Machine-learning estimates, not calculations

estimated r2SCAN+rVV10 predicts that CsCl-type TbMg (100)/orthorhombic BaPd (010) has an interfacial work of separation of 1.29 J/m^2. estimated r2SCAN+rVV10 predicts that Pm-3m TmIn3(110) on P63/mmc Ru2B3(10-11) has an interfacial work of separation of 2.9 J/m^2. estimated r2SCAN+rVV10 gives Mn5Si3-type Ti$_{5}$Si$_{3}$ (10$\bar{1}$1)/hexagonal CaAgAs (10$\bar{1}$0) (remark: this method failed a lab check: work of separation) an interfacial work of separation of 2.57 J/m^2. estimated r2SCAN+rVV10 predicts that tetragonal Ta$_{2}$Se (001)/tetragonal Ta$_{4}$N$_{5}$ (001) has an interfacial work of separation of 1.07 J/m^2. estimated r2SCAN+rVV10 predicts that AgMg (110) on andalusite-structured Al$_{2}$SiO$_{5}$ (001) (remark: this method failed a lab check: a work of adhesion's change between two substrates) has an interfacial work of separation of 1.08 J/m^2. estimated r2SCAN+rVV10 gives cubic AuZn (111)/face-centered cubic Pt (111) an interfacial work of separation of 3.4 J/m^2. estimated r2SCAN+rVV10 gives cubic Fe (110)/orthorhombic P (010) (remark: this method failed a lab check: work of separation) an interfacial work of separation of 3 J/m^2. estimated r2SCAN+rVV10 predicts that cubic TiW (100) [bcc (100)]/cubic YH$_{2}$ (111) has an interfacial work of separation of 2.25 J/m^2. estimated r2SCAN+rVV10 gives cubic AlAs (110)/orthorhombic Sr$_{3}$As$_{4}$ (110) an interfacial work of separation of 0.85 J/m^2. estimated r2SCAN+rVV10 gives rhombohedral Ni$_{3}$Se$_{2}$ (10$\bar{1}$1)/hexagonal PdTe (10$\bar{1}$0) an interfacial work of separation of 0.82 J/m^2. estimated r2SCAN+rVV10 gives cubic Ca (110)/hexagonal AlN (11$\bar{2}$0) (remark: this method failed a lab check: work of separation) an interfacial work of separation of 1.5 J/m^2. estimated r2SCAN+rVV10 predicts that tetragonal Cr$_{5}$B$_{3}$ (001)/bct In (001) has an interfacial work of separation of 3.14 J/m^2. estimated r2SCAN+rVV10 predicts that β-Li$_{3}$Sb (111)/rhombohedral InSe (0001) has an interfacial work of separation of 0.42 J/m^2. estimated r2SCAN+rVV10 predicts that hexagonal NiSb (10$\bar{1}$0)/trigonal SnSe$_{2}$ (0001) (remark: this method failed a lab check: work of separation) has an interfacial work of separation of 0.33 J/m^2. estimated r2SCAN+rVV10 gives Co2Si-type Ni$_{2}$Ge (100)/body-centered cubic K (100) an interfacial work of separation of 1.28 J/m^2. estimated r2SCAN+rVV10 gives monoclinic TiO (201)/bct In (101) an interfacial work of separation of 1.67 J/m^2. estimated r2SCAN+rVV10 gives cubic TiW (111) [bcc (111)]/B35 CoSn (0001) an interfacial work of separation of 4.61 J/m^2. estimated r2SCAN+rVV10 gives hexagonal Re (0001)/bct In (110) an interfacial work of separation of 2.72 J/m^2. estimated r2SCAN+rVV10 gives P213 RuSi(110) on Pm-3m TlCl(110) an interfacial work of separation of 0.72 J/m^2. estimated r2SCAN+rVV10 predicts that cubic SrS (100)/half-Heusler ZrCoBi (110) has an interfacial work of separation of 0.89 J/m^2. estimated r2SCAN+rVV10 gives orthorhombic MgTi$_{2}$O$_{5}$ (110)/orthorhombic Si$_{2}$N$_{2}$O (110) an interfacial work of separation of 2.07 J/m^2. estimated r2SCAN+rVV10 predicts that I4/mcm CoSn2(110) on I4/mcm Hf2Ge(112) has an interfacial work of separation of 3.05 J/m^2. estimated r2SCAN+rVV10 predicts that L12-ordered CuAu$_{3}$ (111)/L12 ThRh$_{3}$ (100) has an interfacial work of separation of 3.07 J/m^2. estimated r2SCAN+rVV10 predicts that Ni (001) on FeB-structured TiSi (001) (remark: this method has passed no lab check, and failed one on pairs that react) has an interfacial work of separation of 4.15 J/m^2. estimated r2SCAN+rVV10 predicts that tetragonal W$_{2}$B (101)/trigonal PtSe$_{2}$ (0001) has an interfacial work of separation of 1.84 J/m^2. estimated r2SCAN+rVV10 gives Fm-3m NiSi2(110) on P6/mmm YB2(10-11) an interfacial work of separation of 2.52 J/m^2. estimated r2SCAN+rVV10 predicts that cubic NbC (100)/monoclinic TaAs$_{2}$ (20$\bar{1}$) has an interfacial work of separation of 1.41 J/m^2. estimated r2SCAN+rVV10 gives cubic Pd$_{3}$Sn (111)/trigonal TiSe$_{2}$ (0001) an interfacial work of separation of 0.95 J/m^2. estimated r2SCAN+rVV10 gives Pnma PtSi(100) on P4/mmm CoPt(101) an interfacial work of separation of 3.3 J/m^2. estimated r2SCAN+rVV10 predicts that Im-3m Li(100) on P4/mbm RbAlF4(001) (remark: this method failed a lab check: work of separation) has an interfacial work of separation of 0.24 J/m^2. estimated r2SCAN+rVV10 predicts that α-Ga (001)/α-Co$_{2}$Si (100) has an interfacial work of separation of 3.86 J/m^2. estimated r2SCAN+rVV10 gives tetragonal CdSnAs$_{2}$ (110)/B1 NaH (100) an interfacial work of separation of 0.33 J/m^2.